These calculated values have been blurred a little, so none is exact.

Note on the Ga_Si defect with 3 Ge and 1 Si in its coordination shell at site 1 in plane 3 of the Si0.5Ge0.5/a-Ti0.50(Si,Ge)0.50 junction (wide sample 7): segregation energy ΔE_seg vs. bulk with approximate r2SCAN (VASP, relaxed) is -0.4 eV.
Approximate r2SCAN (VASP, relaxed) segregation energy ΔE_seg vs. bulk for a-Ti0.33(Si,Ge)0.67/Si0.5Ge0.5 interface model 4 with P_Ge in plane 3 (site 3, first shell of 3 Ge and 1 Si): -0.37 eV.
For an amorphous Ti0.50Si0.50 contact on Si (sample 3) with Ga in place of the Si atom at site 1 in the film (adjacent to 4 Ti and 3 Si), the approximate HSE06 + SOC segregation energy ΔE_seg vs. bulk is about -1.2 eV.
When substitutional P on Si site 2 (2 Ge and 2 Si neighbors) in layer 3 of the a-Ti0.50(Si,Ge)0.50/Si0.5Ge0.5 interface (sample 12) is treated with approximate r2SCAN (Ansatz, unrelaxed), the segregation energy ΔE_seg vs. bulk is -0.5 eV.
Based on approximate r2SCAN (VASP, relaxed), the segregation energy ΔE_seg vs. bulk for S_Si in the film at the a-Ti0.50Si0.50/Si interface (wide sample 10, site 8, coordination: 5 Ti, 4 Si) is estimated at -1.33 eV.
For S_Si in the film at the a-Ti0.50Si0.50/Si interface (wide sample 1, site 2, coordination: 3 Ti, 3 Si), the segregation energy ΔE_seg vs. bulk at the approximate r2SCAN (VASP, unrelaxed) level of theory is -1.85 eV.
The table lists the approximate r2SCAN (VASP, relaxed) segregation energy ΔE_seg vs. bulk for the Ge-site Ga impurity in the amorphous overlayer of Ti0.50(Si,Ge)0.50/Si0.5Ge0.5 contact sample #7 (site #10, neighbors Ti ×3, Ge ×1, Si ×3) as -0.4 eV.
The approximate HSE06 + SOC functional places the segregation energy ΔE_seg vs. bulk for an amorphous Ti0.50Si0.50 contact on Si (sample 3) with Ga in place of the Si atom at site 1 in the film (adjacent to 4 Ti and 3 Si) at about -1.12 eV.
Next is the Ga-on-Si defect in atomic layer 3 (site 1, next to 4 Si atoms) of the Si/amorphous Co0.50Si0.50 junction, sample 3, where approximate r2SCAN (Ansatz, unrelaxed, k points: 4) puts the segregation energy ΔE_seg vs. bulk at about -0.44 eV.
Based on approximate r2SCAN (VASP, relaxed), the segregation energy ΔE_seg vs. bulk for Ga for Ge in the film (site 4, with 3 Ti, 2 Ge and 2 Si as neighbours) at a contact of amorphous Ti0.33(Si,Ge)0.67 on Si0.5Ge0.5, sample 3 is estimated at about -0.61 eV.
With the approximate HSE06 + SOC functional, the segregation energy ΔE_seg vs. bulk for the In-on-Si defect in atomic layer 2 (site 4, next to 4 Si atoms) of the Si/amorphous Mo0.33Si0.67 junction, sample 2 works out to -1.5 eV.
